Estimated by a model fitted to DFT

[estimated HSE06] wurtzite GaN (P63mc), S on N's site next to Sr on Ga's site: association energy (S_N^{•} + Sr_Ga′ ⇌ (S_N-Sr_Ga)^{×}, positive means attraction) = 0.39 eV
[ML-estimated HSE06] theta-Al2O3, N interstitial defect complexed with a Li interstitial defect (remark: shallow levels aren't counted): (+2/+3) charge transition level above the VBM = 0.26 eV
[ML-estimated HSE06] wurtzite AlN (P63mc), B on Al's site next to Ba on Al's site: association energy (B_Al^{×} + Ba_Al^{•} ⇌ (B_Al-Ba_Al)^{•}, positive means attraction) = 1.31 eV
[surrogate HSE06] rock-salt MgO, Fe interstitial defect complexed with C at the Mg position: association energy (C_Mg^{••} + Fe_i^{•••} ⇌ (C_Mg-Fe_i)^{•••••}, positive means attraction) = -0.74 eV